Machine-learning estimates, not calculations

β-Si3N4, vacancy on the Si sublattice and the Nb_Si substitutional defect side by side by ML-predicted HSE06 → binding energy associated with Nb_Si(0) + v_Si(-3) → Nb_Si–v_Si(-3) 3.04 eV
β-Ga2O3, As substituting for Ga and a single Li atom replacing Ga side by side by ML-predicted HSE06 → binding energy (positive if they attract) (As_Ga(+2) + Li_Ga(-2) → As_Ga–Li_Ga(0)) 1.97 eV
zinc-blende GaP, N substituting for P paired with Ta in place of one Ga atom by estimated HSE06 → binding energy when E_F lies at mid-gap 0.31 eV
monoclinic HfO2, complex of magnesium in place of one hafnium atom and interstitial beryllium by estimated HSE06 → binding energy (positive if they attract) (between neutral defects) 7.93 eV
bixbyite In2O3 (space group Ia-3), complex of substitutional Sc on the In sublattice and a V_O vacancy by ML-estimated HSE06 → stabilization energy of the pair in Sc_In(0) + v_O(+2) → Sc_In–v_O(+2) 0.07 eV
wurtzite GaN, substitutional Fe on the Ga sublattice paired with Nb at a Ga site by surrogate HSE06 → fixed-charge binding energy (q = -1) 0.38 eV
InGaZnO4 (space group P2/m), Sr_Ga substitutional defect directly beside a single Nb atom replacing Zn, an ordered alloy by ML-HSE06 → binding energy of the pair in charge state +2 1.08 eV
bulk 2H-MoS2, B on Mo's site next to interstitial Co by ML-HSE06 → complex binding energy for total charge 0 1 eV
rutile GeO2 (space group P42/mnm), nearest-neighbor pair of scandium substituting for germanium and gallium substituting for germanium by ML-estimated HSE06 → binding energy (positive if they attract) (Fermi level at the valence band's top) 0.68 eV
zincite (ZnO), Cl on O's site next to interstitial Be by ML-predicted HSE06 → fixed-charge binding energy for Cl_O(+1) + Be_i(+2) → Cl_O–Be_i(+3) -1.07 eV
zinc-blende GaAs (space group F-43m), substitutional Mn on the Ga site and Be on the Ga sublattice side by side by ML-predicted HSE06 → binding energy for Be_Ga(-1) + Mn_Ga(0) → Be_Ga–Mn_Ga(-1) 0.01 eV
wurtzite BeO, Nb_Be substitutional defect paired with one Ca atom in place of a host Be atom at nearest-neighbour distance by ML-estimated HSE06 → binding energy (positive if they attract) (Ca_Be(0) + Nb_Be(+2) → Ca_Be–Nb_Be(+2)) 0.24 eV